Machine-learning estimates, not calculations

ML-predicted DFT-HSE06 predicts that beryllium at the silicon position adjacent to cobalt at the carbon position in 4H-SiC (remark: shallow levels aren't counted) has a (+/0) thermodynamic transition level above the valence band edge of 1.28 eV.
ML-predicted DFT-HSE06 predicts that C on O's site next to a vacancy of Al in alpha-Al2O3 [R-3c] (remark: shallow levels aren't counted) has a (5+/3+) thermodynamic transition level above the valence band edge of 1.12 eV.